Task: estimate the ML-r²SCAN+rVV10 result for a film of Al(111) on VN(110) (remark: this method failed a lab check).
Answer: work of adhesion Wad (at most 2γ_metal) 2.1 J m-2

Q: What does ML-r2SCAN give for ruthenium zirconium rhodium boride (RuZrRh2B2) [No. 38]?
A: The DOS(EF) is 0.40 per eV per atom.